These calculated values have been blurred a little, so none is exact

{"compound": "wurtzite AlN", "system": "interstitial Ge in charge state 0", "method": "approximate HSE06", "diffusion barrier (within the (0 0 1) plane) [eV]": 1.02}
{"compound": "Ge", "space_group": "Fd-3m", "system": "Zr migration by the interstitial mechanism, diamond-cubic, charge +2, unpaired electrons: 2", "method": "approximate r2SCAN", "migration enthalpy (in all three dimensions) [eV]": 1.18}
{"compound": "ZrSiO4", "system": "mobile interstitial Li in charge state +1, zircon-type", "method": "approximate r2SCAN", "migration barrier (along [0 0 1]) [eV]": 0.02}
{"compound": "monoclinic ZrO2", "system": "Ru(i) in the +1 charge state, unpaired electrons: 1", "method": "approximate HSE06", "migration energy (within the (1 0 0) plane) [eV]": 2.79}
{"compound": "BN", "space_group": "F-43m", "system": "interstitially diffusing Ti with charge +2, zinc-blende", "method": "approximate r2SCAN", "migration enthalpy (in all three dimensions) [eV]": 1.16}
{"compound": "YOF", "space_group": "R-3m", "system": "Zn migration by the interstitial mechanism, rhombohedral, charge 0", "method": "approximate r2SCAN", "diffusion barrier (within the (0 0 1) plane) [eV]": 1.18}
{"compound": "BAs", "space_group": "F-43m", "system": "vacancy-mediated Te diffusion, zinc-blende, on As's site, paired with a vacancy of As, charge -2", "method": "approximate r2SCAN", "remark": "In r2SCAN the search met a form with two or more host atoms on other elements' sites, 8.0 eV under the path's top; The r2SCAN search in 64 sites also met a path whose top is at only about 7.8 eV; The program warned of excitonic_instability at the lowest form or on the highest hop, so an electronic state may not be the lowest", "activation energy for migration (in all three dimensions) [eV]": 8.82}